Surrogate-model predictions

estimated DFT-HSE06 predicts that Ca on Sn's site next to Zr on Sn's site in rutile SnO2 [P42/mnm] (remark: shallow levels aren't counted) has a (-1/-2) double acceptor level above the valence band of 1.42 eV.